Surrogate-model predictions

Calculations on a NbB(001) (Cmcm)/AuSn(101̄0) (P6₃/mmc) junction with estimated r²SCAN+rVV10 yield a work of separation of 2.51 J/m².

With estimated r²SCAN+rVV10, we obtain for Fm-3m ErAs(100) on P43212 ZnP2(001) (remark: this method failed a lab check: work of separation) a work of separation of 0.75 J/m².

With estimated r²SCAN+rVV10, we obtain for a BaBr₂(100) (Pnma)/Cs₂P₃(001) (Fmmm) junction a work of separation of 0.25 J/m².

Calculations on a W(100) (Im3̄m)/Ag₂GeS₃(100) (Cmc2₁) junction with estimated r²SCAN+rVV10 (remark: this method failed a lab check: work of separation) yield a work of separation of 2.58 J/m².

Calculations on a TiSi₂(010) (Fddd)/ZnSnF₆(011̄2) (R3̄) junction with estimated r²SCAN+rVV10 (remark: this method failed a lab check: work of separation) yield a work of separation of 0.75 J/m².

Calculations on a BaNb₇O₉(001) (P4/mmm)/WC(112̄0) (P6̄m2) junction with estimated r²SCAN+rVV10 yield a work of separation of 1.79 J/m².

Calculations on a Ti₂N(110) (P4₂/mnm)/Si(110) (Fd3̄m) junction with estimated r²SCAN+rVV10 (remark: this method failed a lab check: work of separation) yield a work of separation of 4.32 J/m².

With estimated r²SCAN+rVV10, we obtain for a CoAl(110) (Pm3̄m)/BiInO₃(110) (Pna2₁) junction (remark: this method failed a lab check: work of separation) a work of separation of 1.54 J/m².